Rough figures, taken from calculations and perturbed at random

Formula	Case	Theory	Binding energy (positive if they attract) (Al_Hf(-1) + v_O(0) → Al_Hf–v_O(-1)) [eV]
monoclinic HfO2	defect pair of an O-site vacancy and an Al-on-Hf substitution	approximate DFT-HSE06	0.03